# Learned estimates of DFT results for real and hypothetical materials (not simulated directly)

Within ML-r2SCAN+rVV10, cubic ScSb(100)/monoclinic LaNbO4(010) is found to have an interfacial dipole energy of 0.87 eV.

Ca3PtCu3 intermetallic (C2/m) was studied in ML-r²SCAN, where its resistivity–mean free path product (ρλ) equals 22.1 ×10⁻¹⁶ Ω m².